Crystal; Space group; Method; R at the reflectance dip [%]
Sr2Pd4AgBi3; No. 115; ML-r2SCAN+rVV10; 35.8
NbTiRh2; No. 63; ML-r2SCAN; 52.2
Mg2ZrZn; F-43m; ML-r2SCAN; 48.8
Ba12Be3Ga4O7; No. 121; ML-r2SCAN; 25.3
VNb2Te2; No. 139; ML-r2SCAN+rVV10; 44.5
Sr3AgTi3Ge2; No. 189; ML-r2SCAN; 40.1
ScMg3Rh12; No. 123; ML-r2SCAN; 58.5
Ca3IrNiAl2Sn2; No. 38; ML-r2SCAN; 43.9
CaCu3S3; No. 148; ML-r2SCAN+rVV10; 7.4
CaCuSb; No. 194; ML-r2SCAN+rVV10; 43.4
Ta3Be2Si6Ge4; No. 216; ML-r2SCAN; 47.3
Sc6ZnAs2; No. 189; ML-r2SCAN; 33.2
SrMg4Al2; P42/mnm; ML-r2SCAN; 67.9
Sc4FeCo7Ge4; No. 164; ML-r2SCAN; 46.8
CaMg4B2; No. 136; ML-r2SCAN; 59.5
CaZnAu3; No. 107; ML-r2SCAN; 61.5
ordered Mo3Si0.5Ge0.5; No. 200; ML-r2SCAN; 55.7
La8Co3; No. 140; ML-r2SCAN; 59.1
Y3Zn2SiAs5Pb2; No. 12; ML-r2SCAN; 42.3
BaSeIn2; No. 63; ML-r2SCAN; 38.2
Ca2ScPd4Ge3; P-4m2; ML-r2SCAN; 41.9
Al3GeN; No. 63; ML-r2SCAN; 53.6
Mg2Ir3P; R-3m; ML-r2SCAN; 55.1
Y2PdSi2; No. 127; ML-r2SCAN; 43.0